Surrogate-model predictions

Fm-3m InTe(110) on F-43m BN(110); surrogate r2SCAN+rVV10 (remark: this method failed a lab check: work of separation); separation work: 0.38 J/m2
CoAl(110)/PtCoO₂(112̄0) (delafossite structure) interface; surrogate r2SCAN+rVV10 (remark: this method has passed no lab check, and failed one on pairs that react); ideal work of separation (W_sep): 3.06 J/m2
Zr₅Te₄(110) (I4/m) grown on Ta(110) (Im3̄m); surrogate r2SCAN+rVV10; separation work: 2.1 J/m2
LuMg(100) (Pm3̄m) grown on TlCl(110) (Pm3̄m); surrogate r2SCAN+rVV10 (remark: this method failed a lab check: work of separation); separation work: 1.39 J/m2
R-3m PdCoO2(0001) on Fm-3m LiF(100); surrogate r2SCAN+rVV10 (remark: this method failed a lab check: work of separation); separation work: 0.85 J/m2
Si₃N₄(101̄0) (P6₃/m) grown on FeAs₂(010) (Pnnm); surrogate r2SCAN+rVV10; separation work: 1.2 J/m2
HfMo₂(111) (Fd3̄m) grown on PtCoO₂(0001) (R3̄m); surrogate r2SCAN+rVV10; separation work: 6.97 J/m2
Ir(100) (Fm3̄m) grown on InSe(0001) (R3m); surrogate r2SCAN+rVV10 (remark: this method failed a lab check: work of separation); separation work: 1.47 J/m2
NaCl(110) (Fm3̄m) grown on BaTiO₃(110) (P4mm); surrogate r2SCAN+rVV10; separation work: 0.94 J/m2
P6/mmm HfB2(0001) on P63/mmc AuSn(0001); surrogate r2SCAN+rVV10; separation work: 3.38 J/m2
P63/mmc Ti3AlC2(0001) on P4/mmm NbIr(101); surrogate r2SCAN+rVV10; separation work: 4.59 J/m2
LiPb(101̄1) (R3̄m) grown on RbCaF₃(100) (Pm3̄m); surrogate r2SCAN+rVV10 (remark: this method failed a lab check: work of separation); separation work: 0.76 J/m2
I4/mcm Mo2B(211) on Fm-3m BaO(100); surrogate r2SCAN+rVV10 (remark: this method failed a lab check: work of separation); separation work: 1.6 J/m2
Ti₂GaC(0001) (P6₃/mmc) grown on Ru(0001) (P6₃/mmc); surrogate r2SCAN+rVV10; separation work: 5.6 J/m2
I41/amd YSi2(101) on Pnma YCuS2(101); surrogate r2SCAN+rVV10 (remark: this method failed a lab check: work of separation); separation work: 1.61 J/m2
Fd-3m MgAl2O4(111) on P-1 CaGe2O5(100); surrogate r2SCAN+rVV10; separation work: 2 J/m2
Pm-3n Nb3Ge(100) on I4/mmm HfH2(101); surrogate r2SCAN+rVV10; separation work: 2.79 J/m2
Li(110)/MgGa₂O₄(001) (spinel structure) interface; surrogate r2SCAN+rVV10 (remark: this method failed a lab check: a work of adhesion's change between two substrates); ideal work of separation (W_sep): 1.49 J/m2
P63/mmc Na3P(10-10) on R-3 CaPtF6(01-12); surrogate r2SCAN+rVV10; separation work: 1.24 J/m2
I4/mmm ZrH2(101) on I4/mmm Pt2Si(100); surrogate r2SCAN+rVV10; separation work: 2.53 J/m2
I4/mmm BaO2(001) on F-43m GaSb(100); surrogate r2SCAN+rVV10; separation work: 0.53 J/m2
P-3m1 ZrTe2(0001) on Pm-3m SrTl(100); surrogate r2SCAN+rVV10; separation work: 1.43 J/m2
I4/mcm W2B(211) on P6/mmm MgB2(10-10); surrogate r2SCAN+rVV10; separation work: 5.36 J/m2
Au(111) (Fm3̄m) grown on Cr₃C(001) (Pnma); surrogate r2SCAN+rVV10; separation work: 3.83 J/m2
PrPt₂(110) (Fd3̄m) grown on NaMgF₃(001) (Pnma); surrogate r2SCAN+rVV10 (remark: this method failed a lab check: work of separation); separation work: 1.1 J/m2
I4/mmm Ca4Sb2O(001) on I4/mmm CaO2(001); surrogate r2SCAN+rVV10; separation work: 0.74 J/m2
Ra(100) (Im3̄m) grown on Ti₃SiC₂(0001) (P6₃/mmc); surrogate r2SCAN+rVV10; separation work: 1.85 J/m2
Pt₆Si₅(001) (P2₁/m) grown on NdPO₄(001) (P2₁/c); surrogate r2SCAN+rVV10 (remark: this method failed a lab check: work of separation); separation work: 1.09 J/m2
P63/mmc Os(0001) on P21/c SrBiO3(011); surrogate r2SCAN+rVV10 (remark: this method failed a lab check: work of separation); separation work: 1.78 J/m2
Pa-3 PdSb2(100) on I-42m V3S(110); surrogate r2SCAN+rVV10; separation work: 1.83 J/m2
Im-3m W(110) on Fm-3m ErSb(100); surrogate r2SCAN+rVV10; separation work: 2.61 J/m2
Ca(111)/TiB(101) (FeB structure) interface; surrogate r2SCAN+rVV10 (remark: this method has passed no lab check, and failed one on pairs that react); ideal work of separation (W_sep): 2.22 J/m2